| crystal | symmetry | case | theory | migration barrier [eV] |
|---|---|---|---|---|
| AlCrUO6 | P-31c | Cr migration by the vacancy mechanism, charge: 3, path: the easiest | ML-r²SCAN on a learned potential's paths | 3.44 |
| Pd₃Bi intermetallic | Pm3̄m | V_Pd migration, path: the easiest | ML-r²SCAN on a learned potential's paths | 0.64 |
| barium tantalum nitride (Ba₅TaN₅) | Pbcm | barium interstitial migration, ion charge: 2, path: the easiest | ML-HSE06 on a learned potential's paths | 0.33 |
| titanium tungsten aluminum carbide (Ti₄W₂Al₃C₃) | C2/c | V_Al migration, path: the easiest | ML-r²SCAN on a learned potential's paths | 0.91 |
| RhGaGe | P21/m | Rh migration by the vacancy mechanism, path: the easiest | ML-r²SCAN on a learned potential's paths | 1.72 |
| cobalt palladium indium nitride (CoPdInN) | P4/nmm | V_Co migration, path: the easiest | ML-r²SCAN on a learned potential's paths | 1.85 |
| strontium indium sulfide (Sr₆In₂S) | Fm3̄m | strontium interstitial migration, path: the easiest | ML-r²SCAN on a learned potential's paths | 0.23 |
| strontium nickel oxide (SrNiO₂) | Cmcm | oxygen interstitial migration, ion charge: -2, path: the easiest | ML-r²SCAN+U on a learned potential's paths | 1.40 |
| cerium neodymium aluminum oxide (CeNdAl₂O₆) | R32 | neodymium interstitial migration, ion charge: 2, path: the easiest | ML-r²SCAN on a learned potential's paths | 1.33 |
| titanium silver carbide (Ti₂AgC) | P4/nmm | V_C migration, path: the easiest | ML-r²SCAN on a learned potential's paths | 2.77 |
| Ag₂CdSiTe₃Se | P1 | tellurium interstitial migration, ion charge: 1, path: the easiest | ML-HSE06 on a learned potential's paths | 0.29 |
| zinc germanium nitride (ZnGeN₂) | Pna2₁ | zinc interstitial migration, ion charge: 2, path: the easiest | ML-r²SCAN on a learned potential's paths | 0.22 |